Surrogate-model predictions

[ML-HSE06] monoclinic ZrO2, substitutional W on the Zr site adjacent to one S atom in place of a host O atom: pair binding energy at total charge +2 = 0.42 eV
[surrogate HSE06] monoclinic HfO2 (space group P21/c), Mg on Hf's site next to Na on Hf's site (remark: shallow levels aren't counted): transition level above valence band (-3/-5) = 2.46 eV
[ML-predicted hybrid DFT (HSE06)] Si, interstitial vanadium complexed with C at a substitutional site (remark: shallow levels aren't counted): (0/+) CTL above the VBM = 0.79 eV
[estimated r2SCAN] cuprite Cu2O, interstitial W in charge state 0: activation energy for migration = 0.99 eV
[estimated HSE06] wurtzite AlN, S substituting for N as a nearest neighbour of substitutional Cl on the N site: Fermi-level-dependent binding energy at mid-gap = -0.95 eV
[ML-HSE06] beta-Si3N4, C on Si's site next to Cd on Si's site: binding energy for E_F pinned at the conduction band's bottom = -1.62 eV
[ML-predicted r2SCAN] zinc-blende CdTe, interstitial W in the +4 charge state: long-range migration barrier = 1.35 eV
[surrogate HSE06] alpha-quartz SiO2 (space group P3221), interstitial K paired with the Be_i defect at nearest-neighbour distance: binding energy of the neutral pair = 0.84 eV
[ML-estimated HSE06] wurtzite GaN (space group P63mc), Zr replacing a Ga atom beside substitutional Mg on the Ga sublattice: binding energy evaluated at the conduction band's bottom = 0.54 eV
[ML-predicted HSE06] wurtzite ZnO, nearest-neighbor pair of a Mn atom at an interstitial site and a vacant Zn site (remark: shallow levels aren't counted): thermodynamic +3/+2 level above the valence band = 0.42 eV
[ML-HSE06] anatase TiO2, Ge on the Ti site next to P in place of one O atom: fixed-charge binding energy for Ge_Ti(0) + P_O(+5) → Ge_Ti–P_O(+5) = 0.71 eV
[ML-HSE06] CuAu-type InGaAs2, Sr on Ga's site next to interstitial Mn, an ordered alloy: binding energy at E_F = mid-gap = 0.77 eV
[estimated hybrid DFT (HSE06)] monoclinic gallium oxide, interstitial vanadium adjacent to a Ga antisite on the O site (remark: shallow levels aren't counted): charge-state transition level (3+/5+) referenced to the VBM = 1.84 eV
[surrogate HSE06] bixbyite In2O3 (space group Ia-3), La_In substitutional defect paired with P substituting for O at nearest-neighbour distance: equilibrium binding energy at the host's own trapped hole's level = -0.01 eV
[ML-HSE06] A-La2O3, nearest-neighbour configuration of Ga substituting for La and the Ga_La substitutional defect (remark: shallow levels aren't counted): +1/0 thermodynamic level below the CBM = 4.73 eV
[ML-r2SCAN] GaSb (space group F-43m), Mo migration by the interstitial mechanism, zinc-blende, charge +2: activation energy for migration = 1.12 eV
[estimated HSE06] alpha-Al2O3, single Al vacancy in the first coordination shell of Li on the Al sublattice: binding energy (Fermi level at the conduction band's bottom) = -1.96 eV
[ML-predicted HSE06] 4H-SiC, Al on Si's site next to interstitial Fe (remark: shallow levels aren't counted): transition level above valence band (0/-1) = 2.72 eV
[estimated HSE06] diamond-cubic Ge, nearest-neighbor pair of a Li_i interstitial and a chlorine atom occupying a germanium site: binding energy (positive if they attract) (Fermi level at the valence band's top) = -0.11 eV
[surrogate HSE06] zinc-blende ZnS, Ti atom occupying a Zn site beside Si on the S site (remark: shallow levels aren't counted): 0/-1 level below the conduction band minimum = 1.01 eV
[ML-estimated HSE06] crystalline InGaZnO4, with Ga and Zn ordered in rows, complex of Ti substituting for In and W substituting for In: binding energy (positive if they attract) (between neutral defects) = -0.22 eV
[estimated HSE06] bulk 2H-WS2, substitutional hafnium on the tungsten sublattice paired with molybdenum substituting for tungsten: energy released by the reaction Hf_W(0) + Mo_W(0) → Hf_W–Mo_W(0) = -0.1 eV
[ML-predicted HSE06] rhombohedral LaAlO3, nearest-neighbour pair of N at a site normally held by O and a single Zr atom replacing La: binding energy in the neutral charge state = 3.32 eV
[ML-HSE06] zinc-blende GaAs (space group F-43m), F on As's site next to P on Ga's site (remark: shallow levels aren't counted): transition level above valence band (+2/0) = 0.62 eV
[ML-estimated HSE06] quartz-type GeO2, Nb atom occupying a Ge site paired with a Ge vacancy: binding energy (positive if they attract) (between neutral defects) = 3.95 eV
[ML-estimated HSE06] HfZrO4 (space group Pc), Zr_i defect and Sr substituting for Hf on neighbouring sites, an ordered alloy (remark: shallow levels aren't counted): (+2/0) level measured from the valence band maximum = 3.95 eV
[ML-HSE06] litharge-type SnO, nearest-neighbor pair of zinc on the tin site and a potassium atom occupying a tin site (remark: shallow levels aren't counted): 0/-1 level relative to the VBM = 0.15 eV
[ML-predicted HSE06] bulk hexagonal BN, complex of a Ge atom occupying a B site and Mg at a B site (remark: shallow levels aren't counted): energy of the 0/-1 transition above the valence band top = 4.14 eV
[surrogate HSE06] hafnon, HfSiO4, niobium at a hafnium site beside an Al_Si substitution (remark: shallow levels aren't counted): CBM-referenced depth of ε(+1/0) = 6.96 eV
[ML-estimated HSE06] bixbyite Y2O3, Fe_i-Ni_i complex: binding energy of the pair in charge state +4 = -1.03 eV
[estimated HSE06] cubic InP (space group F-43m), Zr_In-H_i complex (remark: shallow levels aren't counted): ε(+2/0) − E_V = 0.81 eV
[ML-predicted HSE06] zinc-blende GaP (space group F-43m), nearest-neighbour pair of an extra Ni atom between lattice sites and a single Mn atom replacing Ga: binding energy of the -1 complex = 0.42 eV